Estimated by a model fitted to DFT

compound; symmetry; system; method; remark; result
Si; Fd-3m; Sb_int carrying total charge +3, diamond-cubic; surrogate r2SCAN; -; rate-limiting migration barrier 1.51 eV
zinc-blende ZnS; -; nearest-neighbour pair of Nb on the Zn sublattice and substitutional C on the S site; estimated HSE06; -; binding energy (positive if they attract) (C_S(-1) + Nb_Zn(+1) → C_S–Nb_Zn(0)) 1.06 eV
monoclinic HfO2; P21/c; single Ta atom replacing Hf immediately neighbouring the C-on-Hf substitution; ML-HSE06; -; binding energy at E_F = mid-gap 0.54 eV
rutile SnO2; -; Zn at a Sn site next to an extra, interstitial F atom; estimated HSE06; shallow levels aren't counted; transition level below conduction band (+1/0) 2.42 eV